Machine-learning estimates, not calculations

| formula | method | remark | interface separation energy [J/m^2] |
|---|---|---|---|
| film of cubic ScF3(110) on tetragonal InGaP2(001) [zincblende (100)] | ML-predicted r²SCAN+rVV10 | - | 0.5 |
| film of orthorhombic IrGe(001) on tetragonal K2PdCl4(201) | ML-predicted r²SCAN+rVV10 | this method failed a lab check: work of separation | 0.5 |
| film of hexagonal TaSi2(0001) on TiSi2-type RuAl2(001) | ML-predicted r²SCAN+rVV10 | this method failed a lab check: work of separation | 4.4 |
| film of trigonal La2O2Se(01-11) on trigonal MgI2(01-11) | ML-predicted r²SCAN+rVV10 | - | 0.9 |
| film of tetragonal MoSi2(101) on hexagonal SrAs(10-10) | ML-predicted r²SCAN+rVV10 | this method failed a lab check: work of separation | 1.9 |
| film of α-Al(111) on orthorhombic K2Se3(010) | ML-predicted r²SCAN+rVV10 | this method failed a lab check: work of separation | 1.4 |
| Fm-3m CaO(100) on Pmn21 AgCd2GaS4(100) | ML-predicted r²SCAN+rVV10 | - | 0.7 |
| film of monoclinic Ni3Sn4(100) on orthorhombic BaTiO3(100) | ML-predicted r²SCAN+rVV10 | this method failed a lab check: work of separation | 1.5 |